Machine-learning estimates, not calculations

Formula & Method & Remark & Work of separation [J/m²] \\
\hline
Zr$_3$Ge(100) with a LaCuO$_3$(10$\bar{1}$4) overlayer & ML-r2SCAN+rVV10 & - & 5.67 \\
NiAl(110) bonded to MgSiN$_2$(100) & ML-r2SCAN+rVV10 & this method failed its lab check & 1.81 \\
Hf$_3$Al$_3$C$_5$(0001) with a TaN(11$\bar{2}$0) (P$\bar{6}$2m) overlayer & ML-r2SCAN+rVV10 & - & 3.47 \\
Ba$_3$Nb$_2$O$_8$(0001) with a TiC(100) overlayer & ML-r2SCAN+rVV10 & this method failed a lab check: work of separation & 0.37 \\
Li(110) on TiAl-ended Ti3AlC(111) (antiperovskite structure) & ML-r2SCAN+rVV10 & this method has passed no lab check, and failed one on pairs that react & 1.83 \\
NiSi$_2$(111) with a LaMg$_3$(111) overlayer & ML-r2SCAN+rVV10 & - & 2.46 \\
RbHoS$_2$(11$\bar{2}$0) with a δ-NbN(100) overlayer & ML-r2SCAN+rVV10 & this method failed a lab check: work of separation & 0.83 \\
Pt$_2$Si$_3$(10$\bar{1}$0) with an YbIn(100) overlayer & ML-r2SCAN+rVV10 & - & 2.51 \\
PrCd(110) with a CoB(210) overlayer & ML-r2SCAN+rVV10 & - & 2.95 \\
Ca$_2$Si(011) with a K$_2$S$_3$(100) overlayer & ML-r2SCAN+rVV10 & - & 1.62 \\
Li(110) with a CoGa(110) overlayer & ML-r2SCAN+rVV10 & - & 2.05 \\
Pm-3m TbMg(110) on P-3m1 ZrS2(0001) & ML-r2SCAN+rVV10 & this method failed a lab check: work of separation & 1.95 \\
TiAlN$_2$(110) [rock salt (100)] with a MnAl(001) overlayer & ML-r2SCAN+rVV10 & - & 2.27 \\
Sr$_3$Sn$_2$O$_7$(100) with a ZnCr$_2$O$_4$(100) overlayer & ML-r2SCAN+rVV10 & - & 1.61 \\
P42/nmc HfO2(100) on I4/mmm KrF2(112) & ML-r2SCAN+rVV10 & - & 0.87 \\
KPrO$_2$(0001) with a Li(110) overlayer & ML-r2SCAN+rVV10 & this method failed a lab check: work of separation & 0.29 \\
SiO$_2$(100) (P4$_1$2$_1$2) with a LaPd$_3$(110) overlayer & ML-r2SCAN+rVV10 & this method failed a lab check: work of separation & 2.52 \\
Fm-3m NbC(100) on Pm-3m NdCd(100) & ML-r2SCAN+rVV10 & - & 2.19 \\
Fm-3m InTe(100) on P4/mmm MnPt(001) & ML-r2SCAN+rVV10 & - & 2.24 \\
La$_2$O$_2$S(0001) with a CrGeTe$_3$(0001) overlayer & ML-r2SCAN+rVV10 & - & 0.46 \\
Ru(0001) bonded to Ni$_2$Si(210) & ML-r2SCAN+rVV10 & this method has passed no lab check, and failed one on pairs that react & 4.52 \\
cubic La(100) with a Be(0001) overlayer & ML-r2SCAN+rVV10 & - & 2.57 \\
P21/m ZrTe3(001) on I4/mmm HfH2(101) & ML-r2SCAN+rVV10 & - & 0.93 \\
CaF$_2$(111) with a TiS$_3$(10$\bar{1}$) overlayer & ML-r2SCAN+rVV10 & - & 0.33 \\
Zr(0001) with a PrMg$_2$(110) overlayer & ML-r2SCAN+rVV10 & - & 2.45 \\
SrSn(010) with a monoclinic MoO$_2$(10$\bar{1}$) overlayer & ML-r2SCAN+rVV10 & - & 1.46 \\
LuPd(111) with a Na(110) overlayer & ML-r2SCAN+rVV10 & - & 1.15 \\
AgBr(110) with an Ir(110) overlayer & ML-r2SCAN+rVV10 & this method failed a lab check: work of separation & 1.83 \\
I4/mcm Mo5Si3(110) on Pm-3n Mo3Ge(100) & ML-r2SCAN+rVV10 & - & 4.04 \\
I4/mmm HfH2(112) on F-43m InAs(110) & ML-r2SCAN+rVV10 & this method failed a lab check: work of separation & 1.23 \\
Cmcm TaB(010) on Fm-3m LiH(100) & ML-r2SCAN+rVV10 & this method failed a lab check: work of separation & 1.83 \\
Co$_2$MnAl(100) with a NbIr$_3$(110) overlayer & ML-r2SCAN+rVV10 & - & 5.37 \\